Estimates from a network trained on simulations for known or invented materials

| crystal | symmetry | system | method | remark | result |
|---|---|---|---|---|---|
| amorphous Sr62As31Ti7 oxynitride with 40% N | - | - | ML-DFT-r2SCAN | a learned potential made the glass | estimated gap with tail states 2.33 eV |
| Si1−xGex (x = 0.5)–Si1−xGex (x = 0.71875) heterointerface on a (001) Ge0.9375Sn0.0625 substrate | - | - | ML-HSE06 + spin-orbit coupling | this method failed a lab check | electron barrier from the first layer into the second 0.21 eV |
| Si1−xGex (x = 0.96875)–Si0.03125Ge0.875Sn0.09375 heterointerface on a (001) GaAs substrate | - | - | ML-HSE06 + spin-orbit coupling | this method failed a lab check | electron barrier from the first layer into the second -0.06 eV |
| amorphous Si85Al12Ni3 oxynitride with 40% N | - | - | ML-r2SCAN with HSE06's shift | a learned potential made the glass; this method failed a lab check | estimated Tauc gap 4.73 eV |
| amorphous SiO2/HfO2 with a mixed-oxide dipole layer (50% Ta, 50% Zr) | - | - | ML-DFT-r2SCAN | a learned potential made the glass; this method failed a lab check; the HfO2 is largely crystalline | threshold shift -0.116 V |
| amorphous Hf0.54Al0.36Ge0.05Zn0.05O1.77 | - | - | ML-r2SCAN+rVV10 | a learned potential made the glass | formation energy -3.39 eV/atom |
| orthorhombic IrS2 | Pnma, No. 62 | Ir/S site exchange, charge: 0 | ML-DFT-r2SCAN | - | energy to exchange two nearby atoms 4.28 eV |
| rhombohedral NdO6RbTi2 | R-3, No. 148 | - | ML-PBE0 | - | static dielectric constant 21.6 |
| BiAl0.25Lu0.75O3/LaGa0.5In0.5O3 on LSAT(001) | - | - | an ML model of a dielectric-dependent hybrid + spin-orbit coupling | this method failed a lab check | hole barrier from the first layer into the second 1.19 eV |
| In0.4375Al0.5625As0.25P0.75–InxAl1−xP (x = 0.8125) heterointerface on a (001) GaP substrate | - | - | ML-HSE06 + spin-orbit coupling | this method failed a lab check | electron barrier from the first layer into the second 0.06 eV |
| amorphous B–C–N–H (20 at.% B, 21 at.% C, 24 at.% N and 35 at.% H, mass density 1.889 g cm⁻³) | - | - | ML-DFT-r2SCAN | a learned potential made the glass | static dielectric constant 5.33 |
| orthorhombic Bi2S3(100)/cubic KCl(110) junction, coincidence cell 2 | - | - | ML-r2SCAN+rVV10 | this method failed a lab check | work of separation 0.25 J/m² |
| CaGe2 | Cmcm | Ge migration by the vacancy mechanism, path: the easiest | ML-r2SCAN on a learned potential's paths | - | migration barrier 0.38 eV |
| orthorhombic Au5Ca2Zn5 | Pmmm, No. 47 | - | ML-DFT-r2SCAN | - | plasma frequency 6.25 eV |
| hexagonal Ga2KNaO4 | P63/m, No. 176 | oxygen-site vacancy (VO), in the growth limit that most favours this defect | ML-r2SCAN with HSE06 band edges | further charges may be stable | formation energy with Fermi level in mid gap 0.43 eV |
| orthorhombic AlK4LiO4 | Pbca, No. 61 | T = 300 K | ML-DFT-r2SCAN | - | isotopically pure lattice thermal conductivity 1.07 W/(m K) |
| Ni3Sb on an InP(110) substrate | - | - | ML-DFT-r2SCAN | - | interface energy 0.46 J/m² |
| YZn3 on GaN(0001) | - | - | ML-r2SCAN with HSE06 band edges | this method failed a lab check | electron barrier 0.93 eV |
| amorphous Ge15Sb11Ta68Se6 | - | - | ML-r2SCAN+rVV10 | a learned potential made the glass | formation energy -0.08 eV/atom |
| orthorhombic BaHSe3Y | Cmcm, No. 63 | hydrogen antisite on the barium site (HBa) | ML-DD-RSH-CAM | further charges may be stable | transition level above valence band (0/-1) 0.82 eV |
| amorphous SiO2/HfO2 interface with 3.6×10¹⁴ cations per cm² (50% Dy, 50% U) added as an oxide layer | - | - | ML-DFT-r2SCAN | a learned potential made the glass; this method failed a lab check; the HfO2 is largely crystalline | threshold shift -0.189 V |
| AlAs–AlxGa1−xAs (x = 0.0625) heterointerface on a (001) InP substrate | - | - | ML-HSE06 + spin-orbit coupling | this method failed a lab check | hole barrier from the first layer into the second -0.55 eV |
| monoclinic BBr4F2Ge15H7Na2 | C2/c, No. 15 | - | ML-r2SCAN+rVV10 | - | mean electron effective mass 0.39 electron masses |
| Mg3MoN4 | Pmn21 | interstitial N | ML-DFT-HSE06 | further charges may be stable | transition level above valence band (0/-1) 2.73 eV |